Learned estimates of DFT results (not simulated directly):

According to ML-HSE06 hybrid DFT, interstitial N in SrSi7N10 (Pc) (remark: further charges may be stable) has a transition level ε(0/+1) measured from the VBM of 1.6 eV.
According to ML-r2SCAN+rVV10 with HSE06 band edges, the point defect W_{Sb} in Sb2Te3 (R-3m) (remark: further charges may be stable) has a transition level ε(0/+1) measured from the VBM of 0.2 eV.
At the ML-r2SCAN+rVV10 with HSE06 band edges level, the point defect S_{Bi} in BiP3S6 (Cm) (remark: further charges may be stable) shows a transition level ε(0/+1) measured from the VBM of 0.6 eV.
At the ML-HSE06 hybrid DFT level, Mg on As's site in Mg3As2 (Ia-3) (remark: further charges may be stable) shows a transition level ε(0/+1) measured from the VBM of 1.6 eV.
According to ML-r2SCAN with HSE06 band edges, the point defect P_{Be} in BeLiPS4 (I-4) (remark: further charges may be stable) has a transition level ε(0/+1) measured from the VBM of 2.3 eV.
At the ML-HSE06 hybrid DFT level, the point defect N_{O} in ZnO (P63mc) (remark: further charges may be stable) shows a transition level ε(0/+1) measured from the VBM of 0.4 eV.
At the ML-DD-RSH-CAM level, S on P's site in AlSiP3 (Pnma) (remark: further charges may be stable) shows a transition level ε(0/+1) measured from the VBM of 0.8 eV.
According to ML-DD-RSH-CAM, the point defect Sb_{Ge} in GeS2 (P21/c) (remark: further charges may be stable) has a transition level ε(0/+1) measured from the VBM of 2.4 eV.
At the ML-r2SCAN with HSE06 band edges level, a substitutional Zn impurity at the B site in Si3BAs9P7 (C2/m) (remark: further charges may be stable) shows a transition level ε(0/+1) measured from the VBM of 0.1 eV.
According to ML-HSE06 hybrid DFT, the point defect F_{O} in Mo2ScCsO8 (P-3m1) (remark: further charges may be stable) has a transition level ε(0/+1) measured from the VBM of 4.0 eV.
According to ML-r2SCAN with HSE06 band edges, the point defect Se_{i} in Zn7CaSe8 (F-43m) (remark: further charges may be stable) has a transition level ε(0/+1) measured from the VBM of 0.4 eV.